Machine-learning estimates, not calculations

Within estimated r2SCAN+rVV10, Ca₂Si(001) deposited on SbI₃(101̄1) is found to have a work of separation of 1.3 J/m^2.
Within estimated r2SCAN+rVV10, Pm-3m CoAl(110) on F-43m HoAuSn(110) (remark: this method failed a lab check: work of separation) is found to have a work of separation of 2.73 J/m^2.
Within estimated r2SCAN+rVV10, P-3m1 Sc2C(10-10) on Fddd TiGe2(010) is found to have a work of separation of 2.63 J/m^2.
the Re(0001)/BaSO₄(100) interface was studied in estimated r2SCAN+rVV10 (remark: this method failed a lab check: a work of adhesion's change between two substrates), where its work of separation equals 0.67 J/m^2.
Within estimated r2SCAN+rVV10, the Ga(010)/layered boron nitride-type BN(0001) interface (remark: this method failed its lab check) is found to have a work of separation of 0.29 J/m^2.
SnF₃(110) deposited on As₂Se₃(010) was studied in estimated r2SCAN+rVV10, where its work of separation equals 0.22 J/m^2.
Within estimated r2SCAN+rVV10, HoTl(100) deposited on Cu₂CdGeSe₄(001) (remark: this method failed a lab check: work of separation) is found to have a work of separation of 2.89 J/m^2.
Nb₂B₃(010) deposited on Hf₃Si₂(100) was studied in estimated r2SCAN+rVV10, where its work of separation equals 4.1 J/m^2.
Within estimated r2SCAN+rVV10, Fm-3m VH2(111) on P63/mmc TaS2(0001) is found to have a work of separation of 1.09 J/m^2.
Within estimated r2SCAN+rVV10, Al(111) deposited on Ca(100) is found to have a work of separation of 1.48 J/m^2.
the Ce(111)/MoO₂(100) interface was studied in estimated r2SCAN+rVV10 (remark: this method has passed no lab check, and failed one on pairs that react), where its work of separation equals 2.93 J/m^2.
Pnma YFeO3(110) on P-31m SrSb2O6(11-20) was studied in estimated r2SCAN+rVV10, where its work of separation equals 2.52 J/m^2.
Within estimated r2SCAN+rVV10, Te(101̄0) deposited on K₂PtS₂(011) is found to have a work of separation of 0.38 J/m^2.
Within estimated r2SCAN+rVV10, the Os(0001)/YB₆(111) interface (remark: this method has passed no lab check, and failed one on pairs that react) is found to have a work of separation of 3.5 J/m^2.
Within estimated r2SCAN+rVV10, R-3c Ni3C(10-14) on Pm-3m HoTl(110) is found to have a work of separation of 3.45 J/m^2.
LaNi₂(111) deposited on CaIn₂P₂(0001) was studied in estimated r2SCAN+rVV10 (remark: this method failed a lab check: work of separation), where its work of separation equals 2.08 J/m^2.